Estimated by a model fitted to DFT

[ML-predicted r2SCAN+rVV10] GaSb(110) [F-43m]/TlBiTe2(01-12) [R-3m] junction: work of separation = 0.4 J/m²
[ML-predicted r2SCAN+rVV10] HfTe3(001) [P2_1/m]/YSb(100) [Fm-3m] junction: work of separation = 0.5 J/m²
[ML-predicted r2SCAN+rVV10] P-3m1 HfTe2(0001) on P63/mmc Zr(0001): work of separation = 1.7 J/m²
[ML-predicted r2SCAN+rVV10] PtIn2(111) [Fm-3m]/ScAs(100) [Fm-3m] junction: work of separation = 1 J/m²